# Values estimated by a neural network (not first-principles results)

β-Ga0.5Al1.5O3–β-Al0.25In0.25Ga1.5O3 heterointerface, pseudomorphic on β-Ga2O3(−201) by an ML model of a dielectric-dependent hybrid + SOC (remark: this method failed a lab check) -> electron barrier from the first layer into the second -1.10 eV
BiLuO3–LaScO3 heterointerface, pseudomorphic on Ba0.5Ca0.5ZrO3(001) by an ML model of a dielectric-dependent hybrid + SOC (remark: this method failed a lab check) -> electron barrier from the first layer into the second 1.60 eV
K0.5Ag0.5TaO3/LaGa0.5Sc0.5O3 on KTaO3(001) by an ML model of a dielectric-dependent hybrid + SOC (remark: this method failed a lab check) -> electron barrier from the first layer into the second 2.82 eV
NaSbO3–BaGe0.5Sn0.5O3 heterointerface, pseudomorphic on Sr0.5Ca0.5SnO3(001) by an ML model of a dielectric-dependent hybrid + SOC (remark: this method failed a lab check) -> electron barrier from the first layer into the second -0.52 eV
β-Al1.5Ga0.5O3/β-Al0.5In0.5GaO3 on β-AlGaO3(010) by an ML model of a dielectric-dependent hybrid + SOC (remark: this method failed a lab check) -> electron barrier from the first layer into the second -1.76 eV
SrHfO3–LaScO3 heterointerface, pseudomorphic on Ba0.5Sr0.5TiO3(001) by an ML model of a dielectric-dependent hybrid + SOC (remark: this method failed a lab check) -> electron barrier from the first layer into the second 0.39 eV
K0.5Na0.5Ta0.25Nb0.75O3/Ba0.5Pb0.5Zr0.75Ge0.25O3 on SrHfO3(001) by an ML model of a dielectric-dependent hybrid + SOC (remark: this method failed a lab check) -> electron barrier from the first layer into the second 1.85 eV
BiGaO3–AgSb0.25Ta0.75O3 heterointerface, pseudomorphic on K0.5Ag0.5NbO3(001) by an ML model of a dielectric-dependent hybrid + SOC (remark: this method failed a lab check) -> electron barrier from the first layer into the second -0.06 eV